Estimated by a model fitted to DFT

Q: What does ML-predicted r²SCAN+rVV10 give for Immm CsS(101) on R-3m RbLuO2(10-14)?
A: The work of separation is 0.36 J m-2.

Task: estimate the ML-predicted r²SCAN+rVV10 result for a Ni5Ge3(100) [C2]/TmNiSb(110) [F-43m] stack (remark: this method failed a lab check: work of separation).
Answer: work of separation 2.7 J m-2

Task: estimate the ML-predicted r²SCAN+rVV10 result for Cmcm YGe3(001) on P42/mnm V8N(100).
Answer: work of separation 3.54 J m-2

Task: estimate the ML-predicted r²SCAN+rVV10 result for Ta(110) on top of LiGaO2(100) (remark: this method failed a lab check: a work of adhesion's change between two substrates).
Answer: work of separation 2.56 J m-2

Task: estimate the ML-predicted r²SCAN+rVV10 result for an Os(10-11) [P63/mmc]/ScRh3(100) [Pm-3m] stack.
Answer: work of separation 5.64 J m-2

Task: estimate the ML-predicted r²SCAN+rVV10 result for Fm-3m HoTe(100) on I-42m Cu2HgSiTe4(110) (remark: this method failed a lab check: work of separation).
Answer: work of separation 0.82 J m-2

Task: estimate the ML-predicted r²SCAN+rVV10 result for Fm-3m ZrO2(111) on R-3 ScCl3(0001).
Answer: work of separation 0.33 J m-2

Task: estimate the ML-predicted r²SCAN+rVV10 result for a GdVO4(100) [I41/amd]/Rb2PtCl6(111) [Fm-3m] stack.
Answer: work of separation 0.5 J m-2